# Properties predicted by machine learning for materials that may not exist (not calculations)

amorphous Sn89Zn6Cu5 oxide; ML-r2SCAN (remark: a learned potential made the glass); static dielectric constant: 15
amorphous In72Ca28 oxynitride with 26% N; ML-r2SCAN (remark: a learned potential made the glass); static dielectric constant: 17
glassy AlHfTaOx (Al:Hf:Ta = 55:38:7); ML-r2SCAN (remark: a learned potential made the glass); static dielectric constant: 13
glassy ZnTaGeOx (Zn:Ta:Ge = 48:43:9); ML-r2SCAN (remark: a learned potential made the glass); static dielectric constant: 16
glassy Hf-Lu-Zr-O-N (cation ratio Hf:Lu:Zr = 71:18:11, N/(N+O) = 0.47); ML-r2SCAN (remark: a learned potential made the glass); static dielectric constant: 24
amorphous Fe81Hf19 oxide; ML-r2SCAN (remark: a learned potential made the glass); static dielectric constant: 17
glassy SiPBaGeOx (Si:P:Ba:Ge = 58:21:13:8); ML-r2SCAN (remark: a learned potential made the glass); static dielectric constant: 5.5
amorphous Al41Ge19Se37Te3; ML-r2SCAN (remark: a learned potential made the glass); static dielectric constant: 13